Estimated by a model fitted to DFT

Pbam Ca2SnO4(010) on R-3 CaPtF6(01-12)
functional: ML-predicted r²SCAN+rVV10
work of separation: 1.23 J/m²

tetragonal Zr<sub>3</sub>Ge(100)/tetragonal Mo<sub>2</sub>B(101) interface
functional: ML-predicted r²SCAN+rVV10
work of separation: 4.4 J/m²

NaCl-type TbN(100)/orthorhombic ScAlO<sub>3</sub>(100) interface
functional: ML-predicted r²SCAN+rVV10
work of separation: 1.47 J/m²

orthorhombic Mo<sub>2</sub>C(010)/cubic NiAl(111) interface
functional: ML-predicted r²SCAN+rVV10
work of separation: 4.47 J/m²

P4mm BaTiO3(100) on Fdd2 PtF4(100)
functional: ML-predicted r²SCAN+rVV10
work of separation: 1.63 J/m²

Bi(0001) in contact with K-terminated KMgF<sub>3</sub>(001)
functional: ML-predicted r²SCAN+rVV10
remark: this method failed a lab check: a work of adhesion's change between two substrates
work of separation: 0.18 J/m²

cubic AuZn(111)/trigonal CaMg<sub>2</sub>As<sub>2</sub>(10-11) interface
functional: ML-predicted r²SCAN+rVV10
remark: this method failed a lab check: work of separation
work of separation: 1.36 J/m²

orthorhombic PtGe<sub>2</sub>(010)/anti-ThCr2Si2-type Gd<sub>2</sub>BiO<sub>2</sub>(103) interface
functional: ML-predicted r²SCAN+rVV10
work of separation: 1.19 J/m²

face-centered cubic Th(111)/ζ-Fe2N-type W<sub>2</sub>C(101) interface
functional: ML-predicted r²SCAN+rVV10
work of separation: 4.1 J/m²

L12 Ni<sub>3</sub>Si(100)/cubic Ag<sub>2</sub>O(110) interface
functional: ML-predicted r²SCAN+rVV10
remark: this method failed a lab check: work of separation
work of separation: 2.97 J/m²

tetragonal WSi<sub>2</sub>(001)/zircon-type HfSiO<sub>4</sub>(101) interface
functional: ML-predicted r²SCAN+rVV10
remark: this method failed a lab check: work of separation
work of separation: 1.32 J/m²

hexagonal WN(0001)/tetragonal MoO<sub>2</sub>(001) interface
functional: ML-predicted r²SCAN+rVV10
work of separation: 3.65 J/m²

cubic Mo<sub>3</sub>Ga(100)/tetragonal Nb<sub>5</sub>Si<sub>3</sub>(100) interface
functional: ML-predicted r²SCAN+rVV10
work of separation: 4.77 J/m²

tetragonal Mo<sub>2</sub>N(001)/tetragonal TaRu(110) interface
functional: ML-predicted r²SCAN+rVV10
work of separation: 4.51 J/m²

tetragonal SrO<sub>2</sub>(001)/cubic antiperovskite K<sub>3</sub>OI(100) interface
functional: ML-predicted r²SCAN+rVV10
work of separation: 0.56 J/m²

orthorhombic YGe<sub>3</sub>(001)/hexagonal BaAg<sub>5</sub>(10-10) interface
functional: ML-predicted r²SCAN+rVV10
work of separation: 1.56 J/m²

cubic BaSnO<sub>3</sub>(110)/monoclinic As<sub>2</sub>Se<sub>3</sub>(010) interface
functional: ML-predicted r²SCAN+rVV10
work of separation: 0.7 J/m²

I-4 Ni3P(101) on Pm-3m HfRu(110)
functional: ML-predicted r²SCAN+rVV10
work of separation: 4.18 J/m²

cubic ZnSe(111)A/trigonal Sm<sub>2</sub>O<sub>2</sub>S(0001) interface
functional: ML-predicted r²SCAN+rVV10
work of separation: 0.62 J/m²

Fddd TiGe2(111) on Pnma Sr2Ge(100)
functional: ML-predicted r²SCAN+rVV10
remark: this method failed a lab check: work of separation
work of separation: 1.31 J/m²

Cu3Au-type VIr<sub>3</sub>(100)/monoclinic NbSb<sub>2</sub>(10-1) interface
functional: ML-predicted r²SCAN+rVV10
work of separation: 3.13 J/m²

γ-Ni(100)/hexagonal LaZn<sub>5</sub>(10-10) interface
functional: ML-predicted r²SCAN+rVV10
work of separation: 3.62 J/m²

NiAl(110) in contact with Al<sub>2</sub>SiO<sub>5</sub>(101)
functional: ML-predicted r²SCAN+rVV10
remark: this method failed a lab check: a work of adhesion's change between two substrates
work of separation: 0.86 J/m²

orthorhombic PdF<sub>4</sub>(100)/α-GaF<sub>3</sub>(10-14) interface
functional: ML-predicted r²SCAN+rVV10
work of separation: 0.98 J/m²

tetragonal NbPd<sub>3</sub>(101)/Fe2P-type Pd<sub>2</sub>Si(11-21) interface
functional: ML-predicted r²SCAN+rVV10
work of separation: 3.73 J/m²

P63/mmc Re(0001) on Im-3m Mo(110)
functional: ML-predicted r²SCAN+rVV10
work of separation: 5.62 J/m²

orthorhombic ZrGe<sub>2</sub>(021)/orthorhombic Sn<sub>2</sub>S<sub>3</sub>(101) interface
functional: ML-predicted r²SCAN+rVV10
remark: this method failed a lab check: work of separation
work of separation: 0.58 J/m²

antifluorite K<sub>2</sub>Te(110)/cubic CoCr<sub>2</sub>O<sub>4</sub>(110) interface
functional: ML-predicted r²SCAN+rVV10
work of separation: 1.11 J/m²

hexagonal YSi<sub>2</sub>(10-10)/hexagonal Cd(0001) interface
functional: ML-predicted r²SCAN+rVV10
work of separation: 0.99 J/m²

rhombohedral PdCoO<sub>2</sub>(0001)/tetragonal RbAlF<sub>4</sub>(001) interface
functional: ML-predicted r²SCAN+rVV10
remark: this method failed a lab check: work of separation
work of separation: 0.41 J/m²

bct In(001)/rhombohedral Bi(01-12) interface
functional: ML-predicted r²SCAN+rVV10
work of separation: 0.82 J/m²

cubic SrPd<sub>2</sub>(100)/hexagonal MoSe<sub>2</sub>(0001) interface
functional: ML-predicted r²SCAN+rVV10
remark: this method failed a lab check: work of separation
work of separation: 1.08 J/m²